Neural-network predictions

Cs9V3GeRu2O18 (space group I4mm) by ML-HSE06 → refractive index 1.8
La(C2H6OS)2(SCB)2 (space group P-1) by ML-r2SCAN and r2SCAN+rVV10 → refractive index 1.8
LaScBi2Te2O12 (space group Cmcm) by ML-HSE06 → refractive index 2.1
lanthanum gadolinium oxide (LaGd7O12) (space group I212121) by ML-r2SCAN → refractive index 2.0
C2H6N4S4VRb (space group Fdd2) by ML-HSE06 → refractive index 1.9
AgScO2 (space group P63/mmc) by ML-r2SCAN → refractive index 2.3
SnVO4F (space group C2/m) by ML-HSE06 → refractive index 1.8
barium bismuth iridium sulfide (Ba3Bi6Ir2S15) (space group R3m) by ML-r2SCAN and r2SCAN+rVV10 → refractive index 3.1